Estimates, from a fitted model

compound | ML-estimated bandgap [eV]
Cs2FeAgBr6: 1.5
Sr2HfSe4: 1.4
strontium selenogallate (SrGa2Se4): 2.9
Na1.97Tl0.03In2GeSe6: 2.5
orthorhombic Sr2Sn0.9Ge0.1S4 (Ama2, orthorhombic): 2.7
EuBe2P2: 1.0
Cr2SbS4: 0.9
K2MnBr4: 4.4